Properties predicted by machine learning for possibly hypothetical materials

[an ML model of a dielectric-dependent hybrid with spin–orbit coupling] β-Al1.5In0.5O3/β-Al0.5In0.25Ga1.25O3 on β-Al1.25Ga0.75O3(001) (remark: this method failed a lab check): hole barrier from the first layer into the second = -0.29 eV